ML-r2SCAN gives Y$_{6}$Ni$_{6}$Ga$_{17}$ in Fm$\bar{3}$m, no. 225 a formation energy from the elements of -0.62 eV per atom.
ML-r²SCAN+rVV10 predicts that amorphous Si55Ca22P12Na11 oxide (remark: a learned potential made the glass) has a material density of 2.55 g cm⁻³.
ML-r2SCAN predicts that AgScSe$_{2}$ in R3m, no. 160 has an incompressibility of 64 GPa.
ML-r²SCAN+rVV10 gives In$_{5}$Sn$_{16}$Te$_{79}$ glass (remark: a learned potential made the glass) a formation energy relative to the pure elements of -0.02 eV per atom.
ML-r2SCAN gives the (010) GdPbSi surface in Cmcm, no. 63 a surface energy per unit area of 0.53 J m⁻².
ML-r²SCAN with HSE06 band edges predicts that a Sc$_{Ba}$ center in Ba$_{3}$AlF$_{9}$ in Pnma, no. 62 (defect formation energy minimized over growth conditions) (remark: further charges may be stable) has a ΔH$_{f}$ (E$_{F}$ = E$_{VBM}$ + E$_{g}$/2) of -0.65 eV.
ML-r2SCAN gives the germanium–tin anti-site defect pair in SrSnGe in Cmcm, no. 63 (charge: 0) a site-exchange energy for two neighboring atoms of 0.19 eV.
ML-r²SCAN+rVV10 predicts that Ca$_{13}$In$_{57}$Se$_{30}$ glass (remark: a learned potential made the glass) has an elastic modulus of 38.5 GPa.
ML-r2SCAN predicts that Sr$_{4}$TlAl in P$\bar{1}$, no. 2 has a predicted bandgap energy of 0.00 eV.
ML-r2SCAN predicts that Ti on amorphous ZrO2 (remark: a learned potential made the glass) has a work of separation with slabs frozen at the interface geometry of 4.85 J m⁻².
ML-r2SCAN gives amorphous Zr51Hf49 oxynitride with 30% N (remark: a learned potential made the glass) a static dielectric constant of 25.6.
ML-r2SCAN gives the (100) Sr$_{2}$Fe surface in Fm$\bar{3}$m, no. 225 a vacuum work function of 2.52 eV.
ML-HSE06 + SOC gives the In$_{0.25}$Al$_{0.1875}$Ga$_{0.5625}$As$_{0.1875}$P$_{0.8125}$/AlAs heterojunction (substrate: AlAs$_{0.875}$Sb$_{0.125}$(001)) (remark: this method failed a lab check) a ΔE$_{v}$ (In$_{0.25}$Al$_{0.1875}$Ga$_{0.5625}$As$_{0.1875}$P$_{0.8125}$ relative to AlAs) of 0.19 eV.
ML-r2SCAN predicts that amorphous As95Sc5 oxide (remark: a learned potential made the glass) has a predicted E$_{g}$ including tail states of 3.25 eV.
ML-HSE06 predicts that the (110) CsK$_{2}$PdF$_{5}$ surface in P4/mbm, no. 127 (from the bulk band edges) has a VBM depth below vacuum of 6.56 eV.
ML-r2SCAN predicts that the (11$\bar{2}$0) HfTi$_{2}$ surface in P6/mmm, no. 191 has a surface energy per unit area of 2.12 J m⁻².